Estimates, from a fitted model

ML-estimated low-frequency dielectric constant
KPr2NbO6 (C2/m, #12), 23.2
SrScCrS2O8, 9.0
SnCl4, 4.53
AlAgTeMoO8, 10.5
RbAgMoO4, 7.5
Cs3RbTa2O7, 9.8
PbZr0.51Sn0.49O3, 253
SiSe2O6, 6.9
LiNiF3, 6.8
Ca4Gd0.9K0.1La3O10 (Cm, #8), 22.8
Y2PtCoO6, 14.4
TiSe2O4 (I41/amd, #141), 21.4
Pr2Sn2GeO9, 15.2
Y(BiO2)3, 31.5
SiPbSO6, 22.1
KBaAs, 14.6
Li1.5Na1.5TaB0.076O4.115, 14.0
BaCa4O15Ta4, 36.0
BaO4PrSc, 23.4
Ba2FeGe2O7, 9.5
AuBr2, 7.8
Li3B0.059SbN0.0818O4.0072, 10.6
GaCuCCl4S, 4.51
Sr2HgSn2Se7, 13.9